Neural-network predictions for real and hypothetical materials (not first-principles results)

When hexagonal Os$_{3}$W in P$\bar{6}$m2, #187 is calculated with ML-r2SCAN meta-GGA, the direction-averaged coefficient of linear thermal expansion (CLTE) at room temperature is 5.4 ×10⁻⁶ K⁻¹. We ran ML-DFT (PBEsol) on hexagonal B$_{4}$NaRh$_{6}$ (10$\bar{1}$1) in P6/mmm, #191 and found that its E$_{surf}$ is 2.14 J/m². When amorphous aluminum phosphorus silicon oxide (Al$_{0.39}$P$_{0.38}$Si$_{0.23}$O$_{1.995}$) is calculated with ML-r2SCAN with HSE06's shift (remark: a learned potential made the glass; this method failed a lab check), the predicted optical gap E$_{opt}$ from Tauc extrapolation is 7.14 eV. We ran ML-HSE06 with spin–orbit coupling on Al0.3125Ga0.6875As/Hg0.25Mg0.75S on GaAs(001) (remark: this method failed a lab check) and found that its valence-band offset (first layer minus the second layer) is 1.64 eV. When hexagonal CuSe$_{2}$Ti$_{6}$ in P$\bar{6}$2m, #189 is calculated with ML-r2SCAN meta-GGA, the bare plasma frequency ω$_{pl}$ is 2.31 eV. We ran ML-r2SCAN+U on triclinic Ag$_{2}$CrF$_{6}$ in P$\bar{1}$, #2 and found that its incompressibility is 43.7 GPa. We ran ML-r2SCAN+rVV10 on the Sb$_{2}$S$_{3}$(100)/NaBr(100) interface (remark: this method failed a lab check) and found that its work of separation W$_{sep}$ is 0.19 J/m². We ran ML-HSE06 hybrid DFT on tetragonal F$_{6}$FeSnSr in P4$_{2}$nm, #102 and found that its predicted band-gap energy is 3.71 eV.